W₃Bi–amorphous SiO₂ interface
functional: ML-r2SCAN
remark: a learned potential made the glass; this method failed a lab check
metal gate effective work function: 4.10 eV

crystalline Ti₃MoN₄–amorphous HfO₂ interface
functional: ML-r2SCAN
remark: a learned potential made the glass; this method failed a lab check
metal gate effective work function: 3.76 eV

crystalline TaZrC₂–amorphous ZrO₂ interface, with 2 interfacial O atoms per nm²
functional: ML-r2SCAN
remark: a learned potential made the glass; this method failed a lab check
metal gate effective work function: 4.66 eV

crystalline SrInN₂–amorphous HfSiO₄ interface
functional: ML-r2SCAN
remark: a learned potential made the glass; this method failed a lab check
metal gate effective work function: 3.91 eV

Pb₃Mo–amorphous HfO₂ interface
functional: ML-r2SCAN
remark: a learned potential made the glass; this method failed a lab check
metal gate effective work function: 4.10 eV

TiMo–amorphous SiO₂ interface
functional: ML-r2SCAN
remark: a learned potential made the glass; this method failed a lab check
metal gate effective work function: 3.84 eV

IrZr–amorphous HfSiO₄ interface
functional: ML-r2SCAN
remark: a learned potential made the glass; this method failed a lab check
metal gate effective work function: 3.98 eV

YHf3 on amorphous Al2O3
functional: ML-r2SCAN
remark: a learned potential made the glass; this method failed a lab check
metal gate effective work function: 3.48 eV

crystalline Ti3MoC4 on amorphous HfO2 with 7 O/nm² between them
functional: ML-r2SCAN
remark: a learned potential made the glass; this method failed a lab check
metal gate effective work function: 4.00 eV

Bi₃Sb–amorphous Al₂O₃ interface
functional: ML-r2SCAN
remark: a learned potential made the glass; this method failed a lab check
metal gate effective work function: 4.34 eV

largely disordered Al3Ir on amorphous Al2O3
functional: ML-r2SCAN
remark: a learned potential made the glass; this method failed a lab check
metal gate effective work function: 3.63 eV

crystalline Mn3TiC4 on amorphous Al2O3
functional: ML-r2SCAN
remark: a learned potential made the glass; this method failed a lab check
metal gate effective work function: 4.46 eV

W3Ir on amorphous Al2O3
functional: ML-r2SCAN
remark: a learned potential made the glass; this method failed a lab check
metal gate effective work function: 4.26 eV

Be3Ti on amorphous HfSiO4
functional: ML-r2SCAN
remark: a learned potential made the glass; this method failed a lab check
metal gate effective work function: 3.94 eV

Sn3Ti on amorphous HfO2 with 7 O/nm² between them
functional: ML-r2SCAN
remark: a learned potential made the glass; this method failed a lab check
metal gate effective work function: 4.29 eV

V₃Hf–amorphous SiO₂ interface
functional: ML-r2SCAN
remark: a learned potential made the glass; this method failed a lab check
metal gate effective work function: 3.73 eV

Ti₃Pd–amorphous ZrO₂ interface, with 4.5 interfacial O atoms per nm²
functional: ML-r2SCAN
remark: a learned potential made the glass; this method failed a lab check
metal gate effective work function: 3.67 eV

crystalline Zr₃WN₄–amorphous Al₂O₃ interface, with 2 interfacial O atoms per nm²
functional: ML-r2SCAN
remark: a learned potential made the glass; this method failed a lab check
metal gate effective work function: 3.82 eV

crystalline V3NiC4 on amorphous HfO2 with 4.5 O/nm² between them
functional: ML-r2SCAN
remark: a learned potential made the glass; this method failed a lab check
metal gate effective work function: 4.16 eV

largely disordered NiIr–amorphous HfO₂ interface, with 2 interfacial O atoms per nm²
functional: ML-r2SCAN
remark: a learned potential made the glass; this method failed a lab check
metal gate effective work function: 5.04 eV

crystalline Ti₃HfC₄–amorphous ZrO₂ interface, with 4.5 interfacial O atoms per nm²
functional: ML-r2SCAN
remark: a learned potential made the glass; this method failed a lab check
metal gate effective work function: 3.55 eV

Nb3Ir on amorphous HfO2
functional: ML-r2SCAN
remark: a learned potential made the glass; this method failed a lab check
metal gate effective work function: 3.78 eV

AlCr–amorphous HfSiO₄ interface
functional: ML-r2SCAN
remark: a learned potential made the glass; this method failed a lab check
metal gate effective work function: 3.89 eV

HfB₃–amorphous HfO₂ interface
functional: ML-r2SCAN
remark: a learned potential made the glass; this method failed a lab check
metal gate effective work function: 3.82 eV

crystalline Ti₃HfN₄–amorphous ZrO₂ interface, with 7 interfacial O atoms per nm²
functional: ML-r2SCAN
remark: a learned potential made the glass; this method failed a lab check
metal gate effective work function: 4.95 eV

crystalline HfZrC₂–amorphous Al₂O₃ interface
functional: ML-r2SCAN
remark: a learned potential made the glass; this method failed a lab check
metal gate effective work function: 4.47 eV

ZrPb–amorphous HfO₂ interface
functional: ML-r2SCAN
remark: a learned potential made the glass; this method failed a lab check
metal gate effective work function: 3.67 eV

InTi on amorphous Al2O3
functional: ML-r2SCAN
remark: a learned potential made the glass; this method failed a lab check
metal gate effective work function: 3.98 eV

W₃Ni–amorphous ZrO₂ interface
functional: ML-r2SCAN
remark: a learned potential made the glass; this method failed a lab check
metal gate effective work function: 4.11 eV

Sr₃Nb–amorphous ZrO₂ interface
functional: ML-r2SCAN
remark: a learned potential made the glass; this method failed a lab check
metal gate effective work function: 3.54 eV

Sr₃Re–amorphous HfO₂ interface
functional: ML-r2SCAN
remark: a learned potential made the glass; this method failed a lab check
metal gate effective work function: 3.24 eV

crystalline W₃AlN₄–amorphous HfSiO₄ interface, with 2 interfacial O atoms per nm²
functional: ML-r2SCAN
remark: a learned potential made the glass; this method failed a lab check
metal gate effective work function: 5.15 eV